Estimates for ideal, clean interfaces

P6/mmm YbSi₂(101̄1) deposited on R3̄c LaCuO₃(112̄0) / ML-predicted r²SCAN+rVV10 / work of separation 4.4 J/m2